Estimates, from a fitted model

For each compound: ML-estimated polycrystalline bulk modulus [GPa]; ML-estimated Debye temperature [kelvin]
NbZrInGe (space group P63/mmc) is 130 318
CaTiSiS5 is 49.7 356
Ir3Sb4 is 160 270
Sm1.97Bi0.03Ir2O7 is 199 396
Be3Sn2 is 76 419
RbBr3 (space group Pnma) is 8.1 113
CeBi3As3S14 is 29.3 206
NaBI4O12 is 28.3 245